Compound; Symmetry; Method; Static permittivity
YBiO3; Cm; ML-r2SCAN and HSE06; 15.9
Cu5FeS4; R3m, No. 160; ML-r2SCAN and r2SCAN+rVV10; 15.6